These notes report only estimates from a machine-learned model of what the named methods would give, not calculations or measurements. Some random noise has been added.

In the ML-r2SCAN description of the RhGe/Si(001) interface with Be on the Si sublattice (remark: an idealized interface), the bulk-to-interface transfer energy (dopant energy at the best interface site minus that in the semiconductor) is -1.42 eV.
Next is the Cr_i defect sitting between the CoSi2 film and the Si(110) surface (remark: an idealized interface), where ML-r2SCAN puts the segregation energy (best interface site versus semiconductor bulk, negative values favour pile-up) at about -2.91 eV.
ML-r2SCAN | the Ag(111)/ZrO2-ended BaZrO3(001) (cubic perovskite structure) junction incorporating a sheet density of 1.1e15 S atoms per cm² (remark: not checked against measurements) | work of separation (relaxed separated slabs minus the joined interface, per unit area, with the impurity on its preferred side) | about 0.4 J/m²
The relaxed adhesion energy (work per area to split the interface, minimized over which surface keeps the impurity) for an overlayer of NiAl(110) on CrB-type TaB(111) with 13.9 atoms/nm² of B at the buried interface (remark: not checked against measurements), according to ML-r2SCAN, is 2.8 J/m2.
ML-r2SCAN predicts the segregation energy per dopant atom for a single N atom replacing Ge at an interface site in the LaGe (relaxed from COD 7222537)/Ge(001) stack (remark: an idealized interface) to be about -2.9 eV.
Using ML-r2SCAN, we find that the interfacial work of separation (both surfaces relaxed, impurity retained by the one that binds it more strongly) for Cu(111) on trigonal boria-type B2O3(01-11) with F at 2.6 atoms per nm² between them (remark: not checked against measurements) is about 0.2 J/m².
Going by ML-HSE06, the complex binding energy (sum of the two neutral formation energies minus that of the neutral pair) for a single Cu atom replacing Ga with the Ga monovacancy as its nearest neighbour in In0.5Ga0.5As, with In and Ga in alternate (001) planes (the real alloy is mostly random) should be 0.2 eV.
Based on ML-HSE06, the pair stabilization energy (energy saved by combining two neutral defects into a neutral complex) for Na at a site normally held by Zn paired with interstitial Na at nearest-neighbour distance in ZnSe is estimated at 3.1 eV.
The ML-r2SCAN result for the interface segregation energy (referenced to the dopant inside the semiconductor, negative if the best interface site attracts it) of Mg on SiGe(110) with one Mo atom in an interstitial position at the interface (remark: an idealized interface) is -1.5 eV.
Using ML-r2SCAN, we find that the interfacial segregation energy (energy at the preferred interface site, taking the semiconductor interior as zero) for Na at an interstitial site at the V3Ir/Ge(001) interface (remark: an idealized interface) is -1.02 eV.
The ML-HSE06 functional places the interstitial trapping energy for a single ZnV defect in Ge (Fd-3m) with a single Fe interstitial attached (remark: all defects neutral) at 2.8 eV.
Method: ML-HSE06; property: total complex binding energy (summed formation energies of the neutral constituents minus that of the neutral cluster); structure: a vacancy whose nearest neighbours include three Be and one Al in Ge; value: 2.2 eV.
We consider the Ag(001)/Al2O3(0001) (corundum structure) stack with 7.2e14 atoms/cm² of H between the layers (remark: this method failed a lab check: a work of adhesion's change between two substrates), for which the ML-r2SCAN+rVV10 separation energy per unit area (after relaxation, impurity kept on the side that minimizes the energy) is about 0.79 J/m2.
For one Ca atom in place of a host Si atom adjacent to Ba occupying one Si site in SiGe (F-43m), ML-HSE06 gives the pair stabilization energy (energy saved by combining two neutral defects into a neutral complex) as about 1.04 eV.
